Neural-network predictions for materials that may not exist (not calculations).

Calculations on β-Ga<sub>2</sub>O<sub>3</sub> (100) covered by YSn<sub>3</sub> with ML-r²SCAN yield an interfacial energy σ of -2.14 J m⁻².
With ML-r2SCAN with HSE06 band edges, we obtain for the point defect V<sub>Sn</sub> in ordered BeSn<sub>0.5</sub>Si<sub>0.5</sub>P<sub>2</sub> in I-4, tetragonal (remark: further charges may be stable) a (0/1+) CTL above the VBM of 0.79 eV.
Calculations on Au(111) on SrVO3(110) (cubic perovskite structure) with ML-r2SCAN+rVV10 (remark: this method failed a lab check) yield an interface separation energy of 0.76 J m⁻².
Calculations on the point defect Se<sub>Pb</sub> in Ca<sub>3</sub>PbSe<sub>4</sub> in Pm-3m, cubic with ML-r2SCAN+rVV10 with HSE06 band edges (remark: further charges may be stable) yield a (0/1+) CTL above the VBM of 0.01 eV.